ML-r²SCAN+rVV10 gives a Zr3Al3C5(0001)/Tb(10-10) stack a contact potential of -0.29 eV.
ML-r²SCAN+rVV10 with HSE06 band edges gives a Sb monovacancy in ScSbS3 (space group Pnma) (in the growth that favours it most) (remark: further charges may be stable) a formation energy with Fermi level at valence band top (charge -1) of 2.33 eV.
ML-r²SCAN+rVV10 gives Sr3Ga2As4 (space group C2/c) a distance to the next conduction band of 0.08 eV.
ML-r²SCAN gives Zr3Zn2Ag2Au4 (space group P4_2/mmc) a states at the Fermi level of 0.442 per eV per atom.
ML-r²SCAN gives Ca12Zn6Pd (space group P-4m2) an interband ε2 (2 eV) of 6.9.
ML-r²SCAN predicts that K10Ag3Mo2RhS8F10 (space group P-1) has a distance to the next valence band of its spin of 0.067 eV.
ML-r²SCAN+SOC predicts that FrSrSb (space group P4/nmm) has a valence spin splitting coefficient α of 0.0000 eV Å.
ML-r²SCAN predicts that ordered Cs1.5K1.5PdF5 (space group Cmc2_1) has a distance to the next valence band of 0.000 eV.